Estimated by a model fitted to DFT

{"compound": "beta-Si3N4", "space_group": "P63/m", "system": "Se on N's site next to interstitial H", "method": "estimated HSE06", "remark": "shallow levels aren't counted", "+2/0 charge-state transition energy above the VBM [eV]": 2.34}
{"compound": "corundum (Al2O3)", "system": "nearest-neighbour pair of substitutional Ba on the Al site and one Mg atom in place of a host Al atom", "method": "ML-predicted HSE06", "remark": "shallow levels aren't counted", "transition level above valence band (+2/+1) [eV]": 0.2}
{"compound": "tetragonal SrTiO3", "space_group": "I4/mcm", "system": "Se_O-Zn_Sr pair", "method": "ML-HSE06", "remark": "shallow levels aren't counted", "+4/+2 charge-state transition energy above the VBM [eV]": 1}
{"compound": "bulk 2H-WSe2", "system": "N on Se's site next to Sr on W's site", "method": "estimated HSE06", "remark": "shallow levels aren't counted", "transition level above valence band (+1/0) [eV]": 0.1}
{"compound": "HfZrO4", "space_group": "Pc", "system": "B substituting for Zr and one Ta atom in place of a host Hf atom side by side, an ordered alloy", "method": "ML-predicted HSE06", "remark": "shallow levels aren't counted", "transition level above valence band (-4/-5) [eV]": 5.52}
{"compound": "rhombohedral LaAlO3", "system": "substitutional Mo on the La site in the first coordination shell of F substituting for O", "method": "ML-predicted HSE06", "remark": "shallow levels aren't counted", "ε(+4/+3) referenced to the valence band edge [eV]": 1.81}
{"compound": "w-AlN", "system": "complex of one Ni atom in an interstitial position and the Ga-on-Al substitution at nearest-neighbour separation", "method": "surrogate HSE06", "remark": "shallow levels aren't counted", "transition level above valence band (+2/+1) [eV]": 1.2}
{"compound": "cubic AlAs", "system": "C-on-Al substitution and one Mo atom in place of a host Al atom on neighbouring sites", "method": "surrogate HSE06", "remark": "shallow levels aren't counted", "(+2/+1) level measured from the valence band maximum [eV]": 0.86}
{"compound": "rutile SnO2", "system": "nearest-neighbour configuration of a single Te atom replacing O and Zn substituting for Sn", "method": "estimated HSE06", "remark": "shallow levels aren't counted", "transition level above valence band (+5/+4) [eV]": 0.49}
{"compound": "silicon", "system": "complex of Ge substituting for Si and a Mn interstitial", "method": "ML-predicted HSE06", "remark": "shallow levels aren't counted", "ε(+2/+1) − E_V [eV]": 0.34}
{"compound": "cubic In2O3", "system": "substitutional Zn on the In site with the Li-on-In substitution as its nearest neighbour", "method": "ML-predicted HSE06", "remark": "shallow levels aren't counted", "transition level above valence band (+2/+1) [eV]": 0.02}
{"compound": "β-Ga2O3", "system": "first-neighbour pair formed by the Sn_Ga substitutional defect and N substituting for O", "method": "ML-predicted HSE06", "remark": "shallow levels aren't counted", "ε(+2/+1) − E_V [eV]": 1.1}